monoclinic PaSe4Tl4 [C2/m]; ML-r²SCAN+rVV10; effective mass of electrons 1.36 m_e
rhombohedral MgMnTe2 [R3m]; ML-r²SCAN+rVV10; effective mass of electrons 1.87 m_e
Sr2GdNbO6 [P21/c]; ML-r2SCAN meta-GGA; effective mass of electrons 0.91 m_e
tetragonal F4MgNa2 [I4/mmm]; ML-r2SCAN meta-GGA; effective mass of electrons 0.57 m_e
orthorhombic H3La3N4 [I222]; ML-r2SCAN meta-GGA; effective mass of electrons 0.97 m_e
monoclinic Hf5O15Sn4Sr [C2/m]; ML-r2SCAN meta-GGA; effective mass of electrons 0.72 m_e
(AsH4)2PdI6 [P21/c]; ML-r²SCAN+rVV10; effective mass of electrons 0.60 m_e
triclinic Ga2In5IrO12 [P-1]; ML-HSE06 with spin-orbit coupling where it matters, over all directions; effective mass of electrons 0.255 m_e
monoclinic FeO8Sr4W [C2/m]; ML-r²SCAN+U; effective mass of electrons 1.27 m_e
C4H2Cl2O3 [P-1]; ML-r²SCAN+rVV10; effective mass of electrons 5.6 m_e
Bi8Ge7RuTe20 [Cm]; ML-r²SCAN+rVV10; effective mass of electrons 0.40 m_e
cubic Cd2O3Rb2 [I-43d]; ML-r2SCAN meta-GGA; effective mass of electrons 0.28 m_e
tetragonal HfO8Sr4Ti [P4/mbm]; ML-r2SCAN meta-GGA; effective mass of electrons 1.02 m_e
Ba3FeRhO6 [R-3c]; ML-r²SCAN+U; effective mass of electrons 17.8 m_e
HfZr2GeC2O12 [P-1]; ML-r²SCAN+rVV10; effective mass of electrons 3.1 m_e
Mg2Si5Te2BrO18 [P-1]; ML-r²SCAN, without spin-orbit coupling, over all directions; effective mass of electrons 6.1 m_e
orthorhombic F13HfPu3 [Pmc21]; ML-r²SCAN+U; effective mass of electrons 32 m_e
Ba3Sr3Bi2N2 [P63/mmc]; ML-r²SCAN+rVV10; effective mass of electrons 0.39 m_e
monoclinic F8GaSnW2 [P2/m]; ML-r2SCAN meta-GGA; effective mass of electrons 0.87 m_e
monoclinic Al7Be4N12ScSi [P21]; ML-r2SCAN meta-GGA; effective mass of electrons 0.96 m_e
tetragonal BaO10SrTi4 [P4322]; ML-r2SCAN meta-GGA; effective mass of electrons 1.49 m_e
orthorhombic BiLa3S6 [Cmc21]; ML-r²SCAN, over all directions; effective mass of electrons 1.38 m_e
orthorhombic Br6SbY [C222]; ML-r²SCAN+rVV10; effective mass of electrons 1.40 m_e
monoclinic CaGe4Hf2O14Sr [C2]; ML-r2SCAN meta-GGA; effective mass of electrons 0.47 m_e
monoclinic Ca4Ge2In2NP [P21/m]; ML-r2SCAN meta-GGA; effective mass of electrons 0.31 m_e
triclinic BBa6GaO14Sb2 [P-1]; ML-r²SCAN+U; effective mass of electrons 0.50 m_e
cubic AuBa2Bi [Fm-3m]; ML-r2SCAN meta-GGA; effective mass of electrons 0.186 m_e
Rb2TiCl4F2 [C2/m]; ML-r²SCAN+rVV10; effective mass of electrons 5.4 m_e
trigonal Bi2O5Sr2 [P-3m1]; ML-r²SCAN+rVV10; effective mass of electrons 0.71 m_e
NaBaH3 [Pm-3m]; ML-r2SCAN meta-GGA; effective mass of electrons 0.45 m_e
monoclinic Bi3Fe4LaO12 [P21/c]; ML-r²SCAN+U; effective mass of electrons 10.1 m_e
rhombohedral SSe2Y2 [R-3m]; ML-r²SCAN+rVV10; effective mass of electrons 0.59 m_e